Neural-network predictions (not first-principles results).

Calculations on Cs2TcI5Br (space group I4mm) with ML-r2SCAN+rVV10 yield a hole mass of 1.0 m_e.